Estimates, from a fitted model

For each compound: ML-estimated volume per atom [Å³]; ML-estimated Debye characteristic temperature [K]; ML-estimated tensile modulus [GPa]
Er5RbS8 [C2/m], 25.2 254 75
Cl$_4$Sn, 31.7 135 11.8
Cl$_8$Cs$_4$CuSn, 32.8 144 18.1
AlBiErI$_9$, 42.1 107 16.0
N$_2$S$_2$Si$_2$Sr, 17.29 429 106
Y3As2PS6, 21.5 310 81
F$_6$SeSi$_2$, 17.65 225 21.7
AsNaS$_4$Zn, 23.4 233 29.5
Au$_5$Ca$_3$Cu$_6$FO$_{16}$, 12.55 300 100
Br$_4$DyK, 34.5 133 18.1
Cu$_2$H$_{12}$C$_5$Br$_3$O, 11.91 217 16.1
TbCo3B4O12, 9.40 594 197
Mo0.2S0.8O4 [F-43m], 16.27 207 15.7
Na6Zn2C4SO16, 11.90 404 57
Br$_3$H$_6$InO$_3$, 15.45 198 20.8
Bi$_2$Cl$_6$Cs$_2$, 34.8 147 22.1
La6Mn23, 18.12 269 92
La$_2$O$_4$RuSe, 15.91 330 124
As$_2$Gd, 22.4 277 105
Ba3Mn2Al2F16 [P21], 13.92 346 72
Eu$_5$InMn$_2$P$_7$, 23.1 272 90
Ca9Nb2CN10O, 15.19 457 117
CaH8C6S2Cl2O2, 13.20 251 17.4
B$_9$Hg$_9$O$_{24}$Sm, 12.84 249 65
pyrochlore O$_7$Pt$_2$Sm$_2$, 12.45 419 225
Li$_3$Sc$_2$Cu$_{0.24}$Rh$_{2.76}$O$_9$, 10.13 469 145
CsMoO$_6$Ta, 16.40 303 102
Ag$_4$Cr$_4$HfO$_{16}$, 13.80 265 49.6
CCa$_2$Lu$_2$Pr, 28.8 198 54
SbPIr, 18.25 393 254
Hg6AsH6NO6, 14.72 162 27.7
Ag$_3$C$_6$N$_6$NaRb$_2$, 21.7 182 22.7